{"formula": "La3RhIn3As2", "sg": "P-62m", "xc": "ML-DFT (r2SCAN)", "second-order elastic constant C12 [GPa]": 51}
{"formula": "HoCrO4Br", "sg": "C2/m", "xc": "ML-r²SCAN+rVV10", "second-order elastic constant C12 [GPa]": 29}
{"formula": "CaMgAlO5", "sg": "P-1", "xc": "ML-DFT (r2SCAN)", "second-order elastic constant C12 [GPa]": 75}
{"formula": "Sr2Au2In", "sg": "P4/mbm", "xc": "ML-DFT (r2SCAN)", "second-order elastic constant C12 [GPa]": 39}